Surrogate-model predictions for possibly hypothetical materials (not simulated directly)

With ML-r²SCAN+rVV10, we obtain for InNbO<sub>4</sub>(010) on a cubic ZnS(110) substrate (remark: this method failed a lab check) a work of separation of 0.8 J m⁻².

With ML-r²SCAN, we obtain for Al<sub>6</sub>Bi<sub>6</sub>Gd<sub>4</sub>O<sub>23</sub>Si<sub>4</sub>Sr<sub>9</sub> [P2<sub>1</sub>/m] a predicted band-gap energy of 1.1 eV.

Calculations on HfMo<sub>3</sub> [Immm] with ML-r²SCAN yield a formation energy of -0.1 eV per atom.

Calculations on the (010) surface of NiSrY [Cmcm] with ML-RPBE yield a *CH<sub>3</sub> adsorption energy ΔE from RPBE of 0.4 eV.

With ML-r²SCAN with HSE06 band edges, we obtain for an In-for-P substitution in samarium phosphate [I4_1/amd] (remark: further charges may be stable; 4f levels left out) a trap level E<sub>t</sub> − E<sub>v</sub> (0/-) of 2.0 eV.

With ML-r²SCAN+rVV10 with HSE06 band edges, we obtain for 1L MoS<sub>2</sub> on a Pt<sub>3</sub>Sn(111) electrode (remark: this method failed a lab check) an n-type Schottky barrier of 0.7 eV.

Calculations on Al<sub>20</sub>Si<sub>11</sub>Sn [I-42m] with ML-r²SCAN yield a modulus of rigidity of 41 GPa.

Calculations on the (20-3) surface of CuFeRbTe<sub>3</sub> [P2<sub>1</sub>/m] with ML-r²SCAN yield a γ<sub>surf</sub> of 0.2 J m⁻².

With ML-r²SCAN with HSE06 band edges, we obtain for an As substitutional on S in SSeZn<sub>2</sub> [P-4m2] (remark: further charges may be stable) a trap level E<sub>t</sub> − E<sub>v</sub> (0/-) of 0.8 eV.

With ML-r²SCAN+rVV10 with HSE06 band edges, we obtain for a film of Mg(0001) on AlN(10−10) an n-type Schottky barrier of 2.6 eV.

With ML-r²SCAN, we obtain for C49-TiSi2 on ZnO(0001) an interfacial energy of -1.9 J m⁻².

With ML-r²SCAN+rVV10 with HSE06 band edges, we obtain for a HfB<sub>2</sub>(11-20) contact on AlInP<sub>2</sub>(112) [zincblende (110)] (remark: this method failed a lab check) an n-type Schottky barrier of 0.9 eV.